Q: What does ML-r²SCAN+rVV10 and r²SCAN give for tetragonal Zn<sub>3</sub>CoSe<sub>4</sub> (space group P-4m2, No. 115)?
A: The largest thickness coupling k2 is 0.00 %.

Task: estimate the ML-r2SCAN result for BaBSi (space group Imma).
Answer: mean sound speed 3.47 km/s

Task: estimate the ML-r²SCAN+rVV10 result for monoclinic PdO<sub>2</sub>Br (space group C2/m, No. 12).
Answer: daylight through a 10 nm film 49.3 %

Task: estimate the ML-r2SCAN result for SrScO(BO3) (space group Pnma) (at 300 K).
Answer: median free path (heat carriers) 16.7 nm